Surrogate-model predictions

monoclinic HfO<sub>2</sub> [P2<sub>1</sub>/c, No. 14], Be–Fe complex (Be<sub>i</sub>–Fe<sub>i</sub>); ML-predicted HSE; binding energy ((Be<sub>i</sub>–Fe<sub>i</sub>)<sup>2-</sup> formed from Be<sub>i</sub><sup>0</sup> + Fe<sub>i</sub><sup>2-</sup>, energy released on pairing): 0.74 eV
BN [F-43m], Ge on B's site next to interstitial Cr; ML-HSE; binding energy ((Ge<sub>B</sub>–Cr<sub>i</sub>)<sup>2+</sup> formed from Ge<sub>B</sub><sup>+</sup> + Cr<sub>i</sub><sup>+</sup>, energy released on pairing): -0.58 eV
bixbyite In<sub>2</sub>O<sub>3</sub> [Ia-3, No. 206], Ca–Ta complex (Ca<sub>In</sub>–Ta<sub>In</sub>); estimated HSE; binding energy ((Ca<sub>In</sub>–Ta<sub>In</sub>)<sup>+</sup> formed from Ca<sub>In</sub><sup>-</sup> + Ta<sub>In</sub><sup>2+</sup>, energy released on pairing): 0.99 eV
MgO [Fm-3m, No. 225], F–Re complex (F<sub>O</sub>–Re<sub>Mg</sub>); surrogate HSE; binding energy ((F<sub>O</sub>–Re<sub>Mg</sub>)<sup>-</sup> formed from F<sub>O</sub><sup>+</sup> + Re<sub>Mg</sub><sup>-</sup> + e⁻, energy released on pairing): 1.07 eV
B4 ZnO, Na–Te complex (Na<sub>Zn</sub>–Te<sub>O</sub>); surrogate HSE; binding energy (neutral defects, energy released on pairing): 1.43 eV
β-Ga<sub>2</sub>O<sub>3</sub>, Ge–Co complex (Ge<sub>Ga</sub>–Co<sub>i</sub>); ML-HSE; binding energy ((Ge<sub>Ga</sub>–Co<sub>i</sub>)<sup>0</sup> formed from Ge<sub>Ga</sub><sup>+</sup> + Co<sub>i</sub><sup>+</sup> + 2 e⁻, energy released on pairing): -0.2 eV
4H-SiC [P63mc], Mg on C's site next to O on C's site; estimated HSE; binding energy ((Mg<sub>C</sub>–O<sub>C</sub>)<sup>2-</sup> formed from Mg<sub>C</sub><sup>2-</sup> + O<sub>C</sub><sup>0</sup>, energy released on pairing): 1.45 eV
ordered Hf<sub>0.5</sub>Zr<sub>0.5</sub>O<sub>2</sub> [Pc, No. 7], Mg–Mg complex (Mg<sub>Zr</sub>–Mg<sub>Zr</sub>), atomically ordered alloy; ML-estimated HSE; binding energy (neutral defects, energy released on pairing): 1.73 eV
θ-Al<sub>2</sub>O<sub>3</sub> [C2/m, No. 12], I–Sn complex (I<sub>O</sub>–Sn<sub>Al</sub>); surrogate HSE; binding energy (neutral defects, energy released on pairing): 2.68 eV
ZnGaInO<sub>4</sub> [P2/m, No. 10], Sc–Mn complex (Sc<sub>Ga</sub>–Mn<sub>i</sub>), atomically ordered alloy; ML-estimated HSE; binding energy ((Sc<sub>Ga</sub>–Mn<sub>i</sub>)<sup>3+</sup> formed from Sc<sub>Ga</sub><sup>0</sup> + Mn<sub>i</sub><sup>3+</sup>, energy released on pairing): 0.14 eV
rhombohedral AlLaO<sub>3</sub>, B–Cl complex (B<sub>La</sub>–Cl<sub>i</sub>); ML-estimated HSE; binding energy ((B<sub>La</sub>–Cl<sub>i</sub>)<sup>3+</sup> formed from B<sub>La</sub><sup>+</sup> + Cl<sub>i</sub><sup>2+</sup>, energy released on pairing): 1.68 eV
hexagonal La<sub>2</sub>O<sub>3</sub>, Sn–H complex (Sn<sub>La</sub>–H<sub>i</sub>); ML-HSE; binding energy ((Sn<sub>La</sub>–H<sub>i</sub>)<sup>4-</sup> formed from Sn<sub>La</sub><sup>3-</sup> + H<sub>i</sub><sup>-</sup>, energy released on pairing): 0.12 eV
α-quartz SiO<sub>2</sub> [P3<sub>2</sub>21, No. 154], Be–N complex (Be<sub>Si</sub>–N<sub>O</sub>); ML-HSE; binding energy ((Be<sub>Si</sub>–N<sub>O</sub>)<sup>+</sup> formed from Be<sub>Si</sub><sup>0</sup> + N<sub>O</sub><sup>+</sup>, energy released on pairing): 3.59 eV
diamond cubic Si [Fd-3m, No. 227], Bi–Fe complex (Bi<sub>Si</sub>–Fe<sub>i</sub>); ML-HSE; binding energy (neutral defects, energy released on pairing): 0.09 eV
rutile (TiO<sub>2</sub>), W–Cu complex (W<sub>Ti</sub>–Cu<sub>i</sub>); ML-predicted HSE; binding energy ((W<sub>Ti</sub>–Cu<sub>i</sub>)<sup>4+</sup> formed from W<sub>Ti</sub><sup>2+</sup> + Cu<sub>i</sub><sup>2+</sup>, energy released on pairing): -0.04 eV
hexagonal GaN, Br–Sn complex (Br<sub>N</sub>–Sn<sub>Ga</sub>); ML-predicted HSE; binding energy (neutral defects, energy released on pairing): 0.17 eV
tetragonal GeO<sub>2</sub>, F–Mg complex (F<sub>O</sub>–Mg<sub>Ge</sub>); estimated HSE; binding energy ((F<sub>O</sub>–Mg<sub>Ge</sub>)<sup>0</sup> formed from F<sub>O</sub><sup>+</sup> + Mg<sub>Ge</sub><sup>-</sup>, energy released on pairing): 1.17 eV
m-ZrO<sub>2</sub>, Si–Fe complex (Si<sub>Zr</sub>–Fe<sub>i</sub>); ML-estimated HSE; binding energy ((Si<sub>Zr</sub>–Fe<sub>i</sub>)<sup>2-</sup> formed from Si<sub>Zr</sub><sup>2-</sup> + Fe<sub>i</sub><sup>0</sup>, energy released on pairing): 1 eV
wurtzite BeO [P6<sub>3</sub>mc, No. 186], C–Cr complex (C<sub>Be</sub>–Cr<sub>i</sub>); ML-predicted HSE; binding energy (neutral defects, energy released on pairing): 2.95 eV
cuprite Cu<sub>2</sub>O, In–Ti complex (In<sub>Cu</sub>–Ti<sub>Cu</sub>); ML-HSE; binding energy (neutral defects, energy released on pairing): 0.19 eV
zinc blende GaAs [F-43m, No. 216], Ta–Te complex (Ta<sub>Ga</sub>–Te<sub>As</sub>); ML-HSE; binding energy ((Ta<sub>Ga</sub>–Te<sub>As</sub>)<sup>+</sup> formed from Ta<sub>Ga</sub><sup>0</sup> + Te<sub>As</sub><sup>+</sup>, energy released on pairing): 0.31 eV
tetragonal TiSrO<sub>3</sub> [I4/mcm, No. 140], Si–Ti complex (Si<sub>Sr</sub>–Ti<sub>i</sub>); ML-estimated HSE; binding energy ((Si<sub>Sr</sub>–Ti<sub>i</sub>)<sup>4+</sup> formed from Si<sub>Sr</sub><sup>+</sup> + Ti<sub>i</sub><sup>3+</sup>, energy released on pairing): 1.27 eV
tungstenite (WS<sub>2</sub>) [P6<sub>3</sub>/mmc, No. 194], defect pair of an Al atom occupying a W lattice site and an interstitial vanadium atom; surrogate HSE; binding energy (neutral defects, energy released on pairing): 3.88 eV
cubic GaP, Ca–vacancy complex (Ca<sub>Ga</sub>–V<sub>P</sub>); surrogate HSE; binding energy (Fermi level at the valence band maximum, energy released on pairing): 1.83 eV
zinc-blende InP [F-43m], La on In's site next to interstitial Co; estimated HSE; binding energy (neutral defects, energy released on pairing): 0.15 eV